Estimated by a model fitted to DFT

Calculations on a vacancy of O next to interstitial vanadium (V, which isn't a vacancy) in monoclinic ZrO2 (space group P21/c) with ML-estimated HSE yield an association energy for ($\mathrm{Va_{O}}$–$\mathrm{vanadium_{i}}$)$^{•}$ formed from $\mathrm{Va_{O}}^{×}$ + $\mathrm{vanadium_{i}}^{•}$ (isolated defects minus complex) of 1.3 eV. With ML-r2SCAN, we obtain for C-site Au with an adjacent C vacancy [+1] in SiC (3C) a migration barrier of 4.49 eV. With ML-estimated HSE06, we obtain for a Zr atom occupying a Si site beside a Sc atom occupying a Si site in quartz (SiO2) (space group P3221) a binding energy (positive if they attract) (Sc_Si(0) + Zr_Si(0) → Sc_Si–Zr_Si(0)) of 0.32 eV. Calculations on the +4 state of the interstitial Ru atom in HfO2 (monoclinic) with surrogate r2SCAN yield a rate-limiting migration barrier of 3.19 eV. Calculations on the Sc_Al-Co_i pair in wurtzite AlN (space group P63mc) with ML-predicted HSE06 (remark: shallow levels aren't counted) yield a +2/+1 thermodynamic level (from VBM) of 1.59 eV. Calculations on a complex of rhenium substituting for indium and scandium in place of one indium atom in c-In2O3 with ML-predicted HSE06 yield a charge-conserving binding energy for Re_In(+1) + Sc_In(0) → Re_In–Sc_In(+1) of 0.15 eV. Calculations on the nearest-neighbour pair of Na on the Ti sublattice and interstitial Ti in rutile TiO2 (space group P42/mnm) with ML-predicted HSE06 yield a pair binding energy at total charge +1 of 1.3 eV. Calculations on Mg substituting for Ge with the O-on-Ge substitution as its nearest neighbour in alpha-Ge with surrogate HSE06 yield a complex binding energy for total charge -1 of 2.03 eV. With ML-estimated HSE06, we obtain for the Lu-on-In substitution and Li occupying one In site on neighbouring sites in zinc-blende InP a binding energy (positive if they attract) (Fermi level at the conduction band's bottom) of 0.03 eV. Calculations on B on the Zr sublattice in the first coordination shell of Sc at a site normally held by Zr in Hf0.5Zr0.5O2 in hafnia's polar orthorhombic form, with Hf and Zr in alternate (001) planes with estimated HSE06 (remark: shallow levels aren't counted) yield a transition level for +1/0 relative to the VBM of 0.71 eV. With ML-estimated HSE06, we obtain for one La atom in place of a host Ga atom directly beside a single Fe interstitial in wurtzite GaN (remark: shallow levels aren't counted) an energy of the +2/+1 transition above the valence band top of 1.01 eV. With ML-estimated HSE06, we obtain for C occupying one Si site immediately neighbouring a single Mn interstitial in silicon a binding energy (positive if they attract) (C_Si(0) + Mn_i(+1) → C_Si–Mn_i(+1)) of 0.07 eV. Calculations on a complex of substitutional Ta on the Al sublattice and Ta replacing an Al atom in θ-Al2O3 with estimated HSE06 (remark: shallow levels aren't counted) yield a +3/+2 level relative to the VBM of 3.18 eV. Calculations on the Te interstitial and Mo on the Cd sublattice on neighbouring sites in zinc-blende CdTe with ML-estimated HSE06 yield a fixed-charge binding energy (q = +1) of 0.53 eV. With estimated HSE06, we obtain for the nearest-neighbour configuration of Mg on the Si sublattice and Re occupying one Si site in orthorhombic Si2N2O (remark: shallow levels aren't counted) a ε(+2/+1) − E_V of 0.56 eV. With ML-predicted r2SCAN, we obtain for the +1 state of Co on the C site paired with a C vacancy in C (diamond-cubic) a migration energy of 7.62 eV. Calculations on Be in interstitial configuration, q = 0 in ZnS (space group F-43m) (zinc-blende) with ML-predicted r2SCAN yield a long-range migration barrier of 0.86 eV. With ML-predicted HSE06, we obtain for rhenium replacing a tungsten atom beside niobium replacing a tungsten atom in bulk 2H-WSe2 a binding energy (positive if they attract) (Nb_W(-1) + Re_W(+1) → Nb_W–Re_W(0)) of 0.36 eV. Calculations on I on O's site next to interstitial C in hexagonal La2O3 (space group P-3m1) with ML-estimated HSE06 yield a binding energy associated with I_O(+3) + C_i(+4) → I_O–C_i(+7) of -1.39 eV. With ML-predicted HSE06, we obtain for an extra, interstitial Mn atom next to an O atom at an interstitial site in wurtzite ZnO (space group P63mc) (remark: shallow levels aren't counted) a ε(+2/+1) above the valence band maximum of 1.54 eV. With ML-estimated HSE06, we obtain for Al on Ca's site next to K on Ca's site in CaF2 (space group Fm-3m) a binding energy of the neutral pair of 7.99 eV. Calculations on Cl at an As site next to an extra, interstitial F atom in cubic BAs (space group F-43m) with estimated HSE06 yield a binding energy (positive if they attract) (Cl_As(0) + F_i(-1) → Cl_As–F_i(-1)) of 0.94 eV. With ML-HSE06, we obtain for a nearest-neighbor pair of a Li interstitial and an extra, interstitial Li atom in zinc-blende GaAs (remark: shallow levels aren't counted) a thermodynamic charge transition level (+2/0) from the valence band of 1.26 eV. Calculations on fluorine substituting for oxygen paired with potassium in place of one indium atom in InGaZnO4 (space group P2/m) (an ordered alloy) with estimated HSE06 yield a binding energy (positive if they attract) (F_O(+1) + K_In(0) → F_O–K_In(+1)) of 0.71 eV. Calculations on interstitial Li beside Se in place of one O atom in quartz-type GeO2 with ML-predicted HSE06 yield a complex binding energy, Se_O(+2) + Li_i(+1) → Se_O–Li_i(+3) of -0.98 eV. With surrogate HSE06, we obtain for La on Si's site next to Li on Si's site in β-Si3N4 a binding energy (attraction positive) for La_Si(0) + Li_Si(-1) → La_Si–Li_Si(-1) of 2.07 eV. With ML-r2SCAN, we obtain for Pt_int with charge 0 in BN (zinc-blende) an energy barrier for diffusion (excluding formation) of 1.68 eV. With estimated HSE06, we obtain for the first-neighbour pair formed by Mg on the Y sublattice and Cl on the O sublattice in bixbyite Y2O3 an association energy for Cl_O(+2) + Mg_Y(+1) → Cl_O–Mg_Y(+3) of 1.05 eV. Calculations on the nearest-neighbour pair of Ce on the O sublattice and a single Ti atom replacing Ce in ceria (CeO2) with surrogate HSE06 yield a defect-pair binding energy for Ce_O(+7) + Ti_Ce(0) → Ce_O–Ti_Ce(+7) of 1.99 eV. Calculations on interstitial Fe diffusion in SnO2 (space group P42/mnm) (rutile, charge +4) with ML-HSE06 yield a rate-limiting migration barrier of 1.18 eV. With ML-predicted HSE06, we obtain for a complex of a Li_In substitution and a missing arsenic atom in CuAu-I ordered InGaAs2 (an ordered alloy) (remark: shallow levels aren't counted) a ε(+1/-1) measured down from the conduction band edge of 0.54 eV. With ML-predicted HSE06, we obtain for Al on Ti's site next to Mo on Sr's site in tetragonal SrTiO3 a binding energy at E_F = the host's own trapped hole's level of 0.22 eV.